# Properties predicted by machine learning (not simulated directly)

Compound; Space group; Functional; Result
Al3GaLa4; Pmm2, #25; ML-r²SCAN; unscreened plasma frequency 2.19 eV
Y3Mg2Ru; R-3; ML-r²SCAN; unscreened plasma frequency 2.57 eV
Pd3Mg10Ba2; P4_2/m, #84; ML-r2SCAN, from the Fermi surface; average plasma frequency 3.66 eV
Ba3Zr3Si2GeIr3; Aea2, #41; ML-r²SCAN; unscreened plasma frequency 2.26 eV
AlZr4C2Se; P-6, #174; ML-r²SCAN; unscreened plasma frequency 3.05 eV
Nb3Te4; C2/m, #12; ML-r²SCAN; unscreened plasma frequency 1.74 eV
Ce2SbBi2; R-3m; ML-r2SCAN+rVV10; unscreened plasma frequency 2.08 eV
AlMnTi2Si2; Fdd2, #43; ML-r²SCAN; unscreened plasma frequency 2.05 eV
Ag2Al3Co4; C2/m, #12; ML-r²SCAN; unscreened plasma frequency 4.20 eV
Th2Y2Li9Ge7; P2_1/c, #14; ML-r²SCAN; unscreened plasma frequency 1.65 eV
BiAg2F; Imma, #74; ML-r²SCAN; unscreened plasma frequency 4.76 eV
Ag5Pt; Cm, #8; ML-r²SCAN; unscreened plasma frequency 6.81 eV
Ga3Cr40Ta15Mg2; P3m1, #156; ML-r²SCAN; unscreened plasma frequency 2.17 eV
Sm2Ga3; I4/mmm; ML-r2SCAN, from the Fermi surface; average plasma frequency 3.70 eV
Ni2CeGe2C; I4/mmm, #139; ML-r²SCAN; unscreened plasma frequency 3.11 eV
InZnPd2Ca; I4mm, #107; ML-r²SCAN; unscreened plasma frequency 5.65 eV
Al2La; Cmcm, #63; ML-r²SCAN; unscreened plasma frequency 3.24 eV
SnAu2Y2; P4/mbm, #127; ML-r²SCAN; unscreened plasma frequency 4.18 eV
Ba7Zn2Ag2; Pm; ML-r²SCAN; unscreened plasma frequency 1.35 eV
Mg3NiRu2GaAl2; Amm2; ML-r²SCAN; unscreened plasma frequency 3.58 eV
AlPtCo6; R-3m, #166; ML-r²SCAN; unscreened plasma frequency 5.61 eV
CaGa4SnSe8; R3m; ML-r2SCAN+rVV10; unscreened plasma frequency 1.70 eV
Sn2Cu3Al5Zr2; Immm, #71; ML-r²SCAN; unscreened plasma frequency 3.71 eV
Mo3Bi; P4/nmm; ML-r²SCAN; unscreened plasma frequency 4.40 eV